Machine-learning estimates, not calculations

At the ML-predicted r²SCAN+rVV10 level, Ti-terminated PbTiO₃ (100) with a NiAl (110) overlayer (remark: this method failed a lab check: a work of adhesion's change between two substrates) shows an ideal work of separation of 1.6 J/m². According to ML-predicted r²SCAN+rVV10, P6/mmm HfB2(10-11) on Fm-3m ScSe(100) has an ideal work of separation of 1.6 J/m². According to ML-predicted r²SCAN+rVV10, tetragonal MnIr (110) on a rhombohedral Pd₂₀Te₇ (112̄0) substrate has an ideal work of separation of 3.2 J/m². According to ML-predicted r²SCAN+rVV10, hexagonal TaGe₂ (101̄0) on a tetragonal CuInSe₂ (110) substrate (remark: this method failed a lab check: work of separation) has an ideal work of separation of 1.4 J/m². At the ML-predicted r²SCAN+rVV10 level, trigonal SnSe₂ (0001) on a cubic GaP (111)B substrate shows an ideal work of separation of 0.5 J/m². According to ML-predicted r²SCAN+rVV10, orthorhombic Ir₃Si₄ (100) on an orthorhombic Bi₂GeO₅ (100) substrate (remark: this method failed a lab check: work of separation) has an ideal work of separation of 2.5 J/m². At the ML-predicted r²SCAN+rVV10 level, hexagonal YSi₂ (101̄1) on a monoclinic Nb₂O₅ (100) substrate (remark: this method failed a lab check: work of separation) shows an ideal work of separation of 1 J/m². According to ML-predicted r²SCAN+rVV10, trigonal MgAl₂C₂ (101̄1) on a trigonal Pr₂O₃ (0001) substrate has an ideal work of separation of 1.4 J/m². At the ML-predicted r²SCAN+rVV10 level, P41212 SiO2(101) on Pnma Sr2Si(001) shows an ideal work of separation of 2.9 J/m². At the ML-predicted r²SCAN+rVV10 level, cubic Cs₂ZrCl₆ (110) on a rhombohedral RbTmO₂ (101̄4) substrate shows an ideal work of separation of 0.3 J/m². According to ML-predicted r²SCAN+rVV10, orthorhombic RuAs₂ (010) on a monoclinic V₂O₅ (001) substrate has an ideal work of separation of 0.8 J/m². At the ML-predicted r²SCAN+rVV10 level, Ga(010) on Mo5Si3(101) (W5Si3 structure) (remark: this method has passed no lab check, and failed one on pairs that react) shows an ideal work of separation of 3 J/m².